{"compound": "TmTaF8", "space_group": "Pc, #7", "method": "ML-r²SCAN+rVV10", "remark": "4f levels left out", "estimated energy band gap [eV]": 5.8}
{"compound": "ordered CdTe0.875Se0.125", "space_group": "F-43m, #216", "system": "migration of the Cd vacancy, ion charge: 2, path: the easiest", "method": "ML-r²SCAN+rVV10 on a learned potential's paths", "migration barrier Em [eV]": 0.9}
{"compound": "Ba3W2O9", "space_group": "C2/c, #15", "method": "ML-DFT-HSE06", "remark": "without LO-TO splitting", "ω_max(Γ) [1/cm]": 902}
{"compound": "amorphous S80Sn16Si4 oxide", "method": "ML-DFT-r2SCAN", "remark": "a learned potential made the glass", "static dielectric constant ε0": 6.8}
{"compound": "TaCo2", "space_group": "F222", "system": "(311) surface", "method": "ML-DFT-r2SCAN", "surface energy [J/m²]": 2.8}
{"compound": "RbZnBi3Pd5", "space_group": "Cmcm, #63", "method": "ML-DFT-r2SCAN", "electron-phonon resistivity at 300 K [μΩ cm]": 43}
{"compound": "Rb2HgSe2", "space_group": "C2/m, #12", "method": "ML-DFT-HSE06", "estimated energy band gap [eV]": 2.7}
{"compound": "orthorhombic Sc2S3(001)/orthorhombic RbO(011) interface", "method": "ML-r²SCAN+rVV10", "remark": "this method failed a lab check", "ideal work of separation (W_sep) [J/m²]": 0.4}